Estimated by a model fitted to DFT

formula	space group	system	theory	result
hexagonal GaN	-	1NN complex of the C-on-Ga substitution with substitutional Re on the Ga site	ML-estimated HSE06	pair binding energy at total charge 0 1.11 eV
3C-SiC	F-43m	nearest-neighbor pair of a V_Si vacancy and Nb on the Si site	surrogate HSE06	equilibrium binding energy at mid-gap 0.94 eV